Machine-learning estimates for real and hypothetical materials:

formula; space group; case; functional; remark; result
Si0.78125Ge0.21875/Si0.40625Ge0.59375 heterostructure (substrate: Si(001)); -; -; ML-HSE06 + spin-orbit coupling; this method failed a lab check; VBO (Si0.78125Ge0.21875 relative to Si0.40625Ge0.59375) -0.40 eV
cubic K2Se(110)/corundum-type Mg4Nb2O9(0001) interface; -; -; ML-r2SCAN+rVV10; this method failed a lab check; W_sep 0.93 J/m2
a-Ti30.2Al3.7O66; -; -; ML-DFT-r2SCAN; a learned potential made the glass; static k value 28.5
(Pa,W)Ox-inserted amorphous SiO2/HfO2 (inserted cations: 75% Pa, 25% W); -; -; ML-DFT-r2SCAN; "a learned potential made the glass; this method failed a lab check; the HfO2 is largely crystalline"; Vth shift -0.237 V
film of Rh2P on c-BN(110); -; -; ML-r2SCAN with HSE06 band edges; this method failed a lab check; Schottky barrier Φn 2.95 eV
calcium hexaboride-structured LaB6(111)/Ta(110) interface; -; -; ML-r2SCAN+rVV10; this method failed a lab check; W_sep 3.30 J/m2
BaMg2O3; Cmc2_1; -; ML-r2SCAN, averaged at 300 K, over all directions; -; average hole effective mass 2.77 m0
(0 0 1)-oriented Ba4Pd2O7 surface; Cmce; from the bulk band edges; ML-r2SCAN+U; -; valence band maximum below the vacuum level 4.22 eV